Task: estimate the ML-r2SCAN result for Al2O3 with a CoLu metal gate (remark: a learned potential made the glass; this method failed a lab check).
Answer: gate electrode EWF 3.36 eV

Q: What does ML-r2SCAN give for ZrO2 with a crystalline Ti3Au metal gate (remark: a learned potential made the glass; this method failed a lab check)?
A: The gate electrode EWF is 3.69 eV.

Q: What does ML-r2SCAN give for ZrO2 with a crystalline MoZrN2 metal gate, with 2 interfacial O atoms per nm² (remark: a learned potential made the glass; this method failed a lab check)?
A: The gate electrode EWF is 4.09 eV.

Task: estimate the ML-r2SCAN result for HfO2 with a crystalline Ti3Fe metal gate, with 7 interfacial O atoms per nm² (remark: a learned potential made the glass; this method failed a lab check).
Answer: gate electrode EWF 3.72 eV